Machine-learning estimates, not calculations

ML-estimated HSE06 run on monoclinic HfO2 [P21/c], N_i interstitial next to interstitial Na finished: binding energy (positive if they attract) (N_i(+2) + Na_i(+1) → N_i–Na_i(+3)) = -0.17 eV
surrogate HSE06 run on 4H-SiC, 1NN complex of one Pd atom in place of a host Si atom with a single Be atom replacing Si finished: defect-pair binding energy for Be_Si(-2) + Pd_Si(-1) → Be_Si–Pd_Si(-3) = -0.66 eV
ML-predicted HSE06 run on diamond (C), S_C-Ti_C complex (remark: shallow levels aren't counted) finished: transition level below conduction band (0/-1) = 0.96 eV
estimated HSE06 run on θ-Al2O3, Sn_Al-Li_i complex (remark: shallow levels aren't counted) finished: ε(+2/0) − E_V = 4.38 eV
ML-estimated HSE06 run on wurtzite GaN, single Ga vacancy and the V_Ga defect side by side finished: charge-neutral pair binding energy = 1.22 eV
ML-HSE06 run on α-quartz SiO2, V_Si defect immediately neighbouring the Sn-on-Si substitution (remark: shallow levels aren't counted) finished: location of ε(+1/0) above the valence band edge = 1.02 eV
ML-predicted HSE06 run on Si-I, one N atom in place of a host Si atom adjacent to the Pd-on-Si substitution (remark: shallow levels aren't counted) finished: E_C − ε(0/-1) = 0.52 eV
ML-estimated r2SCAN run on BAs, Hf in interstitial configuration in the +1 charge state, zinc-blende finished: migration barrier = 2.96 eV
estimated r2SCAN run on CdTe [F-43m], N migration by the vacancy mechanism, zinc-blende, on Te's site, paired with a vacancy of Te, charge -1 finished: migration barrier = 1.86 eV
ML-estimated HSE06 run on tetragonal SrTiO3, interstitial Ti directly beside substitutional As on the Sr site finished: Fermi-level-dependent binding energy at the conduction band's bottom = 2.23 eV
surrogate HSE06 run on rutile SnO2 [P42/mnm], complex of Y on the Sn site and a Mn_i interstitial finished: binding energy (positive if they attract) (Fermi level at mid-gap) = 1.62 eV
ML-estimated HSE06 run on hexagonal La2O3, nearest-neighbor pair of Sr substituting for La and Fe on the La site finished: binding energy for Fe_La(-1) + Sr_La(-1) → Fe_La–Sr_La(-2) = 0.02 eV